Estimates for ideal, clean interfaces

## R-3m KNdTe2(10-14) on P21/c Ba3As14(010)
estimated r2SCAN+rVV10 results
work of separation per unit area: 0.37 J/m²

## Pm-3n V3Sn(111) with a P6/mmm NdGa2(0001) overlayer
estimated r2SCAN+rVV10 results
work of separation per unit area: 3.82 J/m²

## Cmc21 Cs2S3(010) with a F-43m ZnSe(100) overlayer
estimated r2SCAN+rVV10 results
work of separation per unit area: 0.6 J/m²

## R-3c NdAlO3(10-14) with a P42/nmc ZrO2(100) overlayer
estimated r2SCAN+rVV10 results
work of separation per unit area: 2.14 J/m²